Neural-network predictions.

ML-r²SCAN+D3 gives amorphous gallium-germanium-arsenic-sulfur (16 at.% Ga, 8 at.% Ge, 38 at.% As and 38 at.% S) (remark: a learned potential made the glass) a per-atom formation energy of -0.24 eV/atom.

ML-r²SCAN gives amorphous Si73Al27 oxynitride with 11% N (remark: a learned potential made the glass) a per-atom formation energy of -2.71 eV/atom.

ML-r²SCAN+D3 gives amorphous arsenic-antimony-tellurium (20 at.% As, 45 at.% Sb and 35 at.% Te) (remark: a learned potential made the glass) a per-atom formation energy of 0.04 eV/atom.

ML-r²SCAN gives a-Sr-Te-La-O (cation ratio Sr:Te:La = 59:39:2) (remark: a learned potential made the glass) a per-atom formation energy of -2.35 eV/atom.

ML-r²SCAN predicts that amorphous Al/Ti-doped SiO$_{2}$ (14 cation % Al and 10 cation % Ti) (remark: a learned potential made the glass) has a per-atom formation energy of -2.96 eV/atom.

ML-r²SCAN gives a-La-Al-Si-Ti-O (cation ratio La:Al:Si:Ti = 54:33:6:7) (remark: a learned potential made the glass) a per-atom formation energy of -3.44 eV/atom.

ML-r²SCAN predicts that amorphous Si54Mg46 oxynitride with 12% N (remark: a learned potential made the glass) has a per-atom formation energy of -2.68 eV/atom.

ML-r²SCAN gives a-Mg-Si-Sr-O (cation ratio Mg:Si:Sr = 55:36:9) (remark: a learned potential made the glass) a per-atom formation energy of -2.98 eV/atom.

ML-r²SCAN+D3 predicts that amorphous germanium-silicon-tellurium-selenium (9 at.% Ge, 40 at.% Si, 34 at.% Te and 17 at.% Se) (remark: a learned potential made the glass) has a per-atom formation energy of -0.06 eV/atom.

ML-r²SCAN predicts that amorphous Si84Al12Sc4 oxide (remark: a learned potential made the glass) has a per-atom formation energy of -2.95 eV/atom.

ML-r²SCAN predicts that a-Si$_{19.4}$Al$_{17.8}$Ti$_{2.4}$O$_{41.1}$N$_{19.4}$ (remark: a learned potential made the glass) has a per-atom formation energy of -2.35 eV/atom.

ML-r²SCAN+D3 predicts that amorphous Ga8Si12Se41Te39 (remark: a learned potential made the glass) has a per-atom formation energy of -0.17 eV/atom.

ML-r²SCAN+D3 predicts that amorphous Ge52Si17Te19S12 (remark: a learned potential made the glass) has a per-atom formation energy of -0.01 eV/atom.

ML-r²SCAN+D3 predicts that amorphous gallium-germanium-antimony-tellurium-selenium (28 at.% Ga, 9 at.% Ge, 7 at.% Sb, 24 at.% Te and 32 at.% Se) (remark: a learned potential made the glass) has a per-atom formation energy of -0.33 eV/atom.

ML-r²SCAN+D3 predicts that amorphous gallium-silicon-sulfur (3 at.% Ga, 7 at.% Si and 90 at.% S) (remark: a learned potential made the glass) has a per-atom formation energy of -0.13 eV/atom.

ML-r²SCAN predicts that amorphous Si97Ta3 oxynitride with 14% N (remark: a learned potential made the glass) has a per-atom formation energy of -2.59 eV/atom.

ML-r²SCAN gives a-Si-Mg-Ti-Sc-O (cation ratio Si:Mg:Ti:Sc = 33:32:19:16) (remark: a learned potential made the glass) a per-atom formation energy of -3.09 eV/atom.

ML-r²SCAN gives a-Si-Sr-Ti-O (cation ratio Si:Sr:Ti = 52:43:5) (remark: a learned potential made the glass) a per-atom formation energy of -3.14 eV/atom.

ML-r²SCAN gives a-Al-Si-Mg-Sc-O (cation ratio Al:Si:Mg:Sc = 46:45:5:4) (remark: a learned potential made the glass) a per-atom formation energy of -3.03 eV/atom.

ML-r²SCAN+D3 predicts that amorphous As27Ge16Si11Te35S11 (remark: a learned potential made the glass) has a per-atom formation energy of 0.00 eV/atom.

ML-r²SCAN predicts that a-Al$_{14.8}$Si$_{14.4}$Y$_{9.7}$O$_{52.6}$N$_{8.6}$ (remark: a learned potential made the glass) has a per-atom formation energy of -2.94 eV/atom.

ML-r²SCAN predicts that amorphous Sb76Mg24 oxide (remark: a learned potential made the glass) has a per-atom formation energy of -2.05 eV/atom.

ML-r²SCAN+D3 predicts that amorphous silicon-sulfur (36 at.% Si and 64 at.% S) (remark: a learned potential made the glass) has a per-atom formation energy of -0.61 eV/atom.

ML-r²SCAN gives amorphous Si74Al22La4 oxynitride with 16% N (remark: a learned potential made the glass) a per-atom formation energy of -2.63 eV/atom.